# Estimates from a network trained on simulations for known or invented materials (not first-principles results)

Formula; Symmetry; Theory; Interband contribution to ε2 at 0.5 eV
monoclinic CuPd9Rh3; C2/m, no. 12; ML-DFT (r2SCAN); 152
monoclinic In2Y2Hg; C2/m, no. 12; ML-DFT (r2SCAN); 49
Ca4Y2Mg17Zn2In6; P63/mmc; ML-DFT (r2SCAN); 101
Zr2SiP; Cmcm; ML-DFT (r2SCAN); 34.8
orthorhombic Ru5Al2Si; Pbam, no. 55; ML-DFT (r2SCAN); 88
CaYAgAl; F-43m; ML-DFT (r2SCAN); 48
tetragonal IrPdAgGe2; I-4m2, no. 119; ML-DFT (r2SCAN); 37.3
monoclinic Ba5Sn4; C2/m, no. 12; ML-DFT (r2SCAN); 10.0
Ce6GeAs3P2; P4/nmm; ML-DFT (r2SCAN); 20.8
orthorhombic SrNiP2; Cmcm, no. 63; ML-DFT (r2SCAN); 50
orthorhombic LaSc2Au6; Immm, no. 71; ML-DFT (r2SCAN); 59
tetragonal ScFe2Ga2N; P4/mmm, no. 123; ML-DFT (r2SCAN); 49
Mo4Nb4Pt; I4/mmm; ML-DFT (r2SCAN); 109
orthorhombic YCu6In6; Immm, no. 71; ML-DFT (r2SCAN); 61
hexagonal CaCdTl; P6_3/mmc, no. 194; ML-DFT (r2SCAN); 24.1
orthorhombic Y2RhPr3; Fmmm, no. 69; ML-DFT (r2SCAN); 72